Rough figures, taken from calculations and perturbed at random.

In the case of diffusion of the Mn_Cu-v_Cu complex in fcc copper, the highest transition-state energy among solute hops from approximate r2SCAN meta-GGA is about 0.15 eV.
Applied to F migration by the vacancy mechanism in MgO (Fm-3m, rock-salt, on O's site, paired with a vacancy of O, charge +1) (remark: At the highest saddle the closed shell isn't the lowest electronic state), approximate r2SCAN meta-GGA gives the highest transition-state energy among solute hops as about 3.3 eV.
The approximate r2SCAN meta-GGA result for the highest transition-state energy among solute hops of diffusion of the W_Hf-v_Hf complex in monoclinic hafnium(IV) oxide (2- charge state) (remark: The r2SCAN search in the smaller supercell gave a path whose top lies 0.2 eV above this path's highest saddle in that same cell) is about 3.07 eV.
For diffusion of the O_C-v_C complex in 4H-carborundum (neutral charge state), the highest transition-state energy among solute hops at the approximate r2SCAN meta-GGA level of theory is 2.83 eV.
Note that the approximate r2SCAN meta-GGA highest transition-state energy among solute hops for diffusion of the P_N-v_N complex in wurtzite aluminium nitride (1+ charge state) is 3.57 eV.
In the approximate r2SCAN meta-GGA description of diffusion of the Sn_In-v_In complex in zincblende indium monophosphide (2- charge state), the highest transition-state energy among solute hops is about 1.68 eV.
If you need the highest transition-state energy among solute hops for S migration by the vacancy mechanism in ZnSe (F-43m, zinc-blende, on Se's site, paired with a vacancy of Se, charge +2), approximate HSE06 hybrid DFT gives about 2.1 eV.
The highest transition-state energy among solute hops obtained with approximate HSE06 hybrid DFT for diffusion of the Sb_C-v_C complex in diamond-cubic carbon (1- charge state) (remark: r2SCAN's barrier changed by -0.91 eV from the smaller supercell to the larger, so it may not be converged in the cell's size) is about 10.21 eV.
If you need the highest transition-state energy among solute hops for diffusion of the Mg_Au-v_Au complex in fcc gold, approximate r2SCAN meta-GGA gives about 0.08 eV.
As for Si migration by the vacancy mechanism in SnO2 (P42/mnm, rutile, on Sn's site, paired with a vacancy of Sn, charge -4), the highest transition-state energy among solute hops with approximate HSE06 hybrid DFT comes out at 2.19 eV.
The approximate r2SCAN meta-GGA result for the highest transition-state energy among solute hops of diffusion of the S_N-v_N complex in rocksalt zirconium(III) nitride is 4.03 eV.
